## melt-quenched amorphous As-Ge (3 at.% Ge, balance As)
ML-r2SCAN+rVV10 results
remark: a learned potential made the glass
formation energy: 0.09 eV/atom

## melt-quenched amorphous tin zinc germanium tungsten oxide (Sn0.43Zn0.34Ge0.15W0.08O1.74)
ML-r2SCAN+rVV10 results
remark: a learned potential made the glass
formation energy: -1.76 eV/atom

## amorphous Sb63Ge11Se26
ML-r2SCAN+rVV10 results
remark: a learned potential made the glass
formation energy: 0.02 eV/atom

## amorphous Ta88Al10Zn2 oxide
ML-r2SCAN+rVV10 results
remark: a learned potential made the glass
formation energy: -3.03 eV/atom

## melt-quenched amorphous strontium zirconium oxide (Sr0.59Zr0.41O1.41)
ML-r2SCAN+rVV10 results
remark: a learned potential made the glass
formation energy: -3.39 eV/atom

## amorphous Ga45In40Mg11Zn4 oxide
ML-r2SCAN+rVV10 results
remark: a learned potential made the glass
formation energy: -1.98 eV/atom

## melt-quenched amorphous Ge-Te-Se (17 at.% Te and 14 at.% Se, balance Ge)
ML-r2SCAN+rVV10 results
remark: a learned potential made the glass
formation energy: 0.09 eV/atom

## melt-quenched amorphous TaZnON (22.7 at.% Ta, 17.1 at.% Zn, 33.1 at.% O and 27.1 at.% N)
ML-r2SCAN+rVV10 results
remark: a learned potential made the glass
formation energy: -1.85 eV/atom

## amorphous B56Si44 oxide
ML-r2SCAN+rVV10 results
remark: a learned potential made the glass
formation energy: -2.73 eV/atom

## melt-quenched amorphous Ti-Sn-O (cation ratio Ti:Sn = 74:26)
ML-r2SCAN+rVV10 results
remark: a learned potential made the glass
formation energy: -2.92 eV/atom

## melt-quenched amorphous tungsten phosphorus aluminum oxide (W0.45P0.37Al0.18O2.545)
ML-r2SCAN+rVV10 results
remark: a learned potential made the glass
formation energy: -2.40 eV/atom

## melt-quenched amorphous Hf-Ba-O (cation ratio Hf:Ba = 87:13)
ML-r2SCAN+rVV10 results
remark: a learned potential made the glass
formation energy: -3.70 eV/atom

## melt-quenched amorphous Ge-As-In (24 at.% As and 20 at.% In, balance Ge)
ML-r2SCAN+rVV10 results
remark: a learned potential made the glass
formation energy: 0.01 eV/atom

## melt-quenched amorphous Ti3N
ML-r²SCAN results
remark: a learned potential made the glass
formation energy: -0.82 eV/atom

## melt-quenched amorphous Hf-doped SiO2 (15 cation % Hf)
ML-r2SCAN+rVV10 results
remark: a learned potential made the glass
formation energy: -3.06 eV/atom

## melt-quenched amorphous tantalum gallium barium oxide (Ta0.59Ga0.23Ba0.18O2)
ML-r2SCAN+rVV10 results
remark: a learned potential made the glass
formation energy: -2.92 eV/atom

## amorphous zirconium (3.324 g/cc)
ML-r2SCAN+rVV10 results
remark: a learned potential made the glass
formation energy: 0.28 eV/atom

## melt-quenched amorphous tellurium tin zinc oxide (Te0.57Sn0.31Zn0.12O1.88)
ML-r2SCAN+rVV10 results
remark: a learned potential made the glass
formation energy: -1.37 eV/atom

## melt-quenched amorphous B-Y-O (cation ratio B:Y = 72:28)
ML-r2SCAN+rVV10 results
remark: a learned potential made the glass
formation energy: -2.96 eV/atom

## melt-quenched amorphous tantalum lead titanium germanium oxide (Ta0.5Pb0.31Ti0.1Ge0.09O1.94)
ML-r2SCAN+rVV10 results
remark: a learned potential made the glass
formation energy: -2.61 eV/atom

## melt-quenched amorphous zinc tin tungsten gallium oxide (Zn0.38Sn0.34W0.15Ga0.13O1.705)
ML-r2SCAN+rVV10 results
remark: a learned potential made the glass
formation energy: -1.83 eV/atom

## melt-quenched amorphous S-Te-Si (12 at.% Te and 6 at.% Si, balance S)
ML-r2SCAN+rVV10 results
remark: a learned potential made the glass
formation energy: -0.01 eV/atom

## melt-quenched amorphous Ge-Si-Zr-La (16 at.% Si, 13 at.% Zr and 10 at.% La, balance Ge)
ML-r²SCAN results
remark: a learned potential made the glass
formation energy: -0.16 eV/atom

## melt-quenched amorphous O-H (9 at.% H, balance O, 1.605 g/cc)
ML-r2SCAN+rVV10 results
remark: a learned potential made the glass
formation energy: -0.65 eV/atom

## melt-quenched amorphous indium tin silicon tungsten oxide (In0.4Sn0.37Si0.12W0.11O1.91)
ML-r2SCAN+rVV10 results
remark: a learned potential made the glass
formation energy: -1.97 eV/atom

## melt-quenched amorphous Zr-Te-Ti-O (cation ratio Zr:Te:Ti = 74:21:5)
ML-r2SCAN+rVV10 results
remark: a learned potential made the glass
formation energy: -3.09 eV/atom

## amorphous Pb53Ti47 oxide
ML-r2SCAN+rVV10 results
remark: a learned potential made the glass
formation energy: -2.44 eV/atom

## melt-quenched amorphous SiBAlSrON (27 at.% Si, 9.7 at.% B, 3.4 at.% Al, 2.1 at.% Sr, 22 at.% O and 35.8 at.% N)
ML-r2SCAN+rVV10 results
remark: a learned potential made the glass
formation energy: -1.70 eV/atom

## melt-quenched amorphous Sb7Te3
ML-r2SCAN+rVV10 results
remark: a learned potential made the glass
formation energy: 0.07 eV/atom

## a-Fe-Si-C (8 at.% Si and 6 at.% C, balance Fe)
ML-r²SCAN results
remark: a learned potential made the glass
formation energy: 0.09 eV/atom

## a-Fe-P-Nb (18 at.% P and 11 at.% Nb, balance Fe)
ML-r²SCAN results
remark: a learned potential made the glass
formation energy: -0.13 eV/atom

## melt-quenched amorphous silicon phosphorus calcium yttrium oxide (Si0.57P0.29Ca0.08Y0.06O2.035)
ML-r2SCAN+rVV10 results
remark: a learned potential made the glass
formation energy: -2.87 eV/atom